Machine-learning estimates, not calculations

| formula | symmetry | case | theory | remark | result |
|---|---|---|---|---|---|
| polar orthorhombic HfO2 | - | interstitial Co next to interstitial O | ML-estimated HSE06 | shallow levels aren't counted | +2/+1 transition level relative to the CBM (downward) 4.27 eV |
| SiC | F-43m | interstitial N diffusion, 3C, charge -1 | ML-HSE06 | - | hopping barrier for long-range diffusion 2.45 eV |